Calculated results with some random noise added

## hexagonal GaN, complex of Be on the Ga site and a Be atom occupying a Ga site
approximate HSE06 results
remark: the host may rearrange around Be_Ga–Be_Ga(+1)
(+1/-1) level measured from the valence band maximum: 0.88 eV

## monoclinic HfO2, S_O-S_O pair
approximate HSE06 results
remark: a level of S_O–S_O may be missing
transition level above valence band (+4/+2): 1.23 eV